Rough figures, taken from calculations and perturbed at random

approximate HSE06 hybrid DFT run on monoclinic HfO2, defect pair of indium on the hafnium site and niobium on the hafnium site (In_Hf–Nb_Hf) finished: E_bind for E_F at the CBM (positive = bound) = -0.74 eV